Estimated by a model fitted to DFT

hexagonal Zr<sub>5</sub>Ge<sub>3</sub> (10-10) on orthorhombic LaGaO<sub>3</sub> (001) by ML-r2SCAN+rVV10 (remark: this method failed a lab check: work of separation) -> work of separation (WoS) 3.05 J/m²
bcc Cs (110) on tetragonal ZrSiSe (001) by ML-r2SCAN+rVV10 -> work of separation (WoS) 0.81 J/m²
cubic TbHg (110) on cubic SrTl (100) by ML-r2SCAN+rVV10 -> work of separation (WoS) 1.54 J/m²
Ir (001) bonded to Sn-terminated CaSnO<sub>3</sub> (010) (orthorhombic perovskite type) by ML-r2SCAN+rVV10 (remark: this method failed a lab check: a work of adhesion's change between two substrates) -> interfacial cleavage energy 2.59 J/m²
TiO<sub>2</sub> (112) (I4<sub>1</sub>/amd) on tetragonal GeO<sub>2</sub> (100) by ML-r2SCAN+rVV10 -> work of separation (WoS) 0.44 J/m²
P-3m1 Pr2O2S(0001) on Fd-3m Si(111) by ML-r2SCAN+rVV10 -> work of separation (WoS) 1.44 J/m²
hexagonal Tm (0001) on cubic ZrB<sub>12</sub> (111) by ML-r2SCAN+rVV10 -> work of separation (WoS) 4.91 J/m²
Au(111) on Ti-ended CaTiO3(010) (orthorhombic perovskite structure) by ML-r2SCAN+rVV10 (remark: this method failed a lab check: a work of adhesion's change between two substrates) -> interfacial cleavage energy 0.81 J/m²
monoclinic Nb<sub>2</sub>Se (001) on tetragonal Nb<sub>4</sub>N<sub>5</sub> (001) by ML-r2SCAN+rVV10 -> work of separation (WoS) 1.36 J/m²
L12-ordered CuAu<sub>3</sub> (100) on SiC (100) (F-43m) by ML-r2SCAN+rVV10 (remark: this method failed a lab check: work of separation) -> work of separation (WoS) 3.97 J/m²
cubic Rb<sub>2</sub>O (111) on tetragonal SnO<sub>2</sub> (100) by ML-r2SCAN+rVV10 -> work of separation (WoS) 0.71 J/m²
Im-3m Nb(110) on Pm-3m Pd3Sn(110) by ML-r2SCAN+rVV10 -> work of separation (WoS) 4.02 J/m²
L12 Ni<sub>3</sub>Si (111) on orthorhombic TaNi<sub>3</sub> (001) by ML-r2SCAN+rVV10 -> work of separation (WoS) 4.89 J/m²
rhombohedral Ba<sub>2</sub>NF (0001) on rhombohedral Ca<sub>2</sub>AsI (0001) by ML-r2SCAN+rVV10 -> work of separation (WoS) 0.26 J/m²
Im-3m K(111) on P63/mmc Ti2AlN(0001) by ML-r2SCAN+rVV10 -> work of separation (WoS) 1.09 J/m²
monoclinic Pt<sub>3</sub>Si (11-1) on α-Al (100) by ML-r2SCAN+rVV10 -> work of separation (WoS) 3.68 J/m²
trigonal SrZn<sub>2</sub>P<sub>2</sub> (0001) on tetragonal Ba<sub>2</sub>HfS<sub>4</sub> (110) by ML-r2SCAN+rVV10 -> work of separation (WoS) 0.47 J/m²
tetragonal SnO<sub>2</sub> (100) on B3 BeTe (110) by ML-r2SCAN+rVV10 -> work of separation (WoS) 1.06 J/m²
cubic Laves phase NdPt<sub>2</sub> (110) on tetragonal TiAl (001) by ML-r2SCAN+rVV10 -> work of separation (WoS) 4.29 J/m²
orthorhombic SiSe<sub>2</sub> (010) on orthorhombic Sr<sub>3</sub>Sn<sub>2</sub>O<sub>7</sub> (100) by ML-r2SCAN+rVV10 -> work of separation (WoS) 0.32 J/m²
V (110) bonded to NbO (110) (niobium monoxide type) by ML-r2SCAN+rVV10 (remark: this method has passed no lab check, and failed one on pairs that react) -> interfacial cleavage energy 4.08 J/m²
NaCl-type NdSb (100) on monoclinic InTaO<sub>4</sub> (010) by ML-r2SCAN+rVV10 (remark: this method failed a lab check: work of separation) -> work of separation (WoS) 1.14 J/m²
cubic VH<sub>2</sub> (111) on orthorhombic Ag<sub>2</sub>SeO<sub>4</sub> (001) by ML-r2SCAN+rVV10 (remark: this method failed a lab check: work of separation) -> work of separation (WoS) 1.44 J/m²
cubic PdCu<sub>3</sub> (100) on tetragonal Ti<sub>5</sub>Te<sub>4</sub> (110) by ML-r2SCAN+rVV10 -> work of separation (WoS) 1.77 J/m²
cubic ZrC (100) on tetragonal Ti<sub>5</sub>Si<sub>4</sub> (001) by ML-r2SCAN+rVV10 -> work of separation (WoS) 3.14 J/m²
cubic antiperovskite K<sub>3</sub>OI (110) on t-ZrO<sub>2</sub> (100) by ML-r2SCAN+rVV10 -> work of separation (WoS) 0.38 J/m²
Fm-3m LaTe(100) on P6/mmm La10Si8O3(10-10) by ML-r2SCAN+rVV10 -> work of separation (WoS) 1.34 J/m²
trigonal HfTe<sub>2</sub> (0001) on hexagonal CdS (0001)A by ML-r2SCAN+rVV10 (remark: this method failed a lab check: work of separation) -> work of separation (WoS) 0.31 J/m²
Pt (001) bonded to B<sub>2</sub>O<sub>3</sub> (01−11) (trigonal boria type) by ML-r2SCAN+rVV10 (remark: this method failed a lab check: a work of adhesion's change between two substrates) -> interfacial cleavage energy 0.36 J/m²
hexagonal Ti<sub>2</sub>InN (0001) on cubic Li<sub>2</sub>S (111) by ML-r2SCAN+rVV10 (remark: this method failed a lab check: work of separation) -> work of separation (WoS) 1.08 J/m²
P3121 BeF2(10-11) on Pnma PbBr2(100) by ML-r2SCAN+rVV10 -> work of separation (WoS) 0.34 J/m²
tetragonal Sn (110) on orthorhombic V<sub>3</sub>B<sub>4</sub> (001) by ML-r2SCAN+rVV10 -> work of separation (WoS) 3.08 J/m²